# Output of a DFT surrogate for known or invented materials

Within ML-r2SCAN, Ge0.58As0.22Se0.2 glass (remark: a learned potential made the glass) is found to have a static dielectric constant of 21.5.
amorphous Te35Si65 was studied in ML-r2SCAN (remark: a learned potential made the glass), where its static dielectric constant equals 12.7.